{"formula": "Ta2SbO7", "sg": "Cc", "xc": "ML-r2SCAN+rVV10", "remark": "without LO-TO splitting", "highest Γ-point phonon frequency [1/cm]": 947}
{"formula": "Mg3In2S6", "sg": "P-3m1", "case": "carriers: holes", "xc": "ML-HSE06 with spin-orbit coupling where it matters, averaged at 300 K, over all directions", "average effective mass of holes with the HSE06 hybrid functional [m₀]": 1.94}
{"formula": "YLi3P2S8", "sg": "C2/m", "xc": "ML-r2SCAN+rVV10", "estimated electronic band gap [eV]": 2.26}
{"formula": "fcc Cu(100) deposited on NaCl-type CuCl(100)", "xc": "ML-r2SCAN+rVV10 with HSE06 band edges", "remark": "this method failed a lab check", "n-type SBH [eV]": 1.54}
{"formula": "TiN(110)/ZrS2 monolayer junction", "xc": "ML-r2SCAN+rVV10", "energy per unit area to separate the interface into unrelaxed slabs [J m⁻²]": 1.72}
{"formula": "face-centered cubic Pt", "case": "dilute limit of La doping", "xc": "ML-r2SCAN meta-GGA", "solution energy referenced to the solute's elemental chemical potential [eV]": -2.50}
{"formula": "MnSi2B2O8", "sg": "Pnma", "xc": "ML-r2SCAN+U", "conduction-band effective mass [m₀]": 0.78}
{"formula": "cubic HfC(100)/tetragonal CuAl2(110) interface", "xc": "ML-r2SCAN+rVV10", "remark": "this method failed a lab check", "work of separation (WoS) [J m⁻²]": 2.22}
{"formula": "C2/m Y2Si2O7(010) on C2/c Lu2SiO5(20-1)", "xc": "ML-r2SCAN+rVV10", "remark": "this method failed a lab check", "work of separation (WoS) [J m⁻²]": 1.98}
{"formula": "CuGaI4", "sg": "I-4", "case": "evaluated at temperature T = 300 K", "xc": "ML-r2SCAN+rVV10", "isotopically pure lattice thermal conductivity [W/(m K)]": 0.90}
{"formula": "PdZn2InSb8", "sg": "P21", "xc": "ML-r2SCAN meta-GGA", "shear modulus of elasticity [GPa]": 22.2}
{"formula": "Ni59Zr31Al10 amorphous alloy", "xc": "ML-r2SCAN meta-GGA", "remark": "a learned potential made the glass; the modulus is about 15% above a fully relaxed glass's", "E [GPa]": 107}
{"formula": "Lu3Ni on amorphous HfO2", "xc": "ML-r2SCAN meta-GGA", "remark": "a learned potential made the glass; this method failed a lab check", "effective work function (EWF) [eV]": 3.30}
{"formula": "CdAlSbS", "sg": "Pca21", "xc": "ML-r2SCAN+rVV10", "B_0 [GPa]": 58}
{"formula": "Sr6P2NCl3", "sg": "C2/m", "xc": "ML-r2SCAN and r2SCAN+rVV10", "static relative permittivity": 12.5}
{"formula": "ScGaO3", "sg": "P63cm", "xc": "an ML model of an optimally tuned hybrid with spin-orbit coupling", "estimated electronic band gap [eV]": 5.81}
{"formula": "MgSnP2", "sg": "I-42d", "xc": "ML-r2SCAN meta-GGA", "isotopically pure average lattice thermal conductivity at 300 K (r2SCAN, BTE) [W/(m K)]": 21.0}
{"formula": "SrNi4B4", "sg": "P42/nmc", "xc": "ML-r2SCAN meta-GGA", "estimated electronic band gap [eV]": 0.00}
{"formula": "P4/mmm TiAl(101) on Fd-3m C(111)", "xc": "ML-r2SCAN+rVV10 with HSE06 band edges", "remark": "this method failed a lab check", "n-type SBH [eV]": 4.24}
{"formula": "In2IrSO8", "sg": "I41/a", "xc": "ML-HSE06 hybrid DFT", "estimated electronic band gap [eV]": 1.55}
{"formula": "Ca3Ga2N4", "sg": "C2/c", "case": "N vacancy", "xc": "ML-HSE06 hybrid DFT", "remark": "further charges may be stable", "(0/1+) level relative to the valence band maximum [eV]": 2.49}
{"formula": "BaMg5Au2", "sg": "Immm", "xc": "ML-r2SCAN meta-GGA", "B_0 [GPa]": 43.8}
{"formula": "Ga4TiO8", "sg": "C2/m", "case": "neutral Ga vacancy, Ga-rich", "xc": "ML-r2SCAN meta-GGA", "defect formation enthalpy ΔH_f [eV]": 8.87}
{"formula": "a-Ta2O5-HfO2-In2O3-Sc2O3 (21.4 mol% HfO2, 8.9 mol% In2O3 and 3.6 mol% Sc2O3, balance Ta2O5)", "xc": "ML-r2SCAN+rVV10", "remark": "a learned potential made the glass", "E [GPa]": 100}